Estimates, from a fitted model

For each compound: ML-estimated Debye temperature [K]; ML-estimated formation enthalpy [eV/atom]; ML-estimated compression modulus [GPa]; ML-estimated total thermal conductivity [W/(m K)]
InSiTe = 200 -0.27 32.9 5.8
Mg<sub>5</sub>MoHo = 310 -0.02 54 19.3
NbSe<sub>1.3</sub>Te<sub>0.7</sub> = 190 -0.79 46.5 3.86
Ni<sub>2</sub>P<sub>3</sub>Sr = 370 -0.76 93 13.7
LiAl<sub>0.44</sub>Zn<sub>0.56</sub> = 410 -0.20 42.5 64
Mn<sub>0.3</sub>Co<sub>2.7</sub>SnN = 340 -0.16 178 4.20
Rh3S = 330 -0.23 202 9.5
Li6.67In1.2Sn0.8 = 300 -0.31 24.9 16.9
Sc5Os3 = 290 -0.48 140 16.8
Ni<sub>3</sub>AlNa<sub>4</sub>O<sub>8</sub> = 500 -1.8 120 4.23
Ti<sub>0.92</sub>F<sub>0.08</sub> [P6<sub>3</sub>/mmc, #194] = 380 -0.39 113 10.6
Fe<sub>6</sub>MgSb<sub>4</sub> = 290 -0.10 93 4.49
Mo<sub>7</sub>Cu<sub>3</sub> = 410 0.06 223 32.9
Tb2Al6Ge4Au = 320 -0.52 86 19.0
CrScBa<sub>2</sub>AsO<sub>3</sub> = 280 -2.6 78 2.01
EuH5C4SeN2O7 [P21/c] = 320 -1.2 33.0 1.85